Learned estimates of DFT results for materials that may not exist (not first-principles results):

Sn15H14Br2N2O3 (space group P-1, No. 2) by ML-r2SCAN+rVV10 → CBM effective mass 0.76 m_e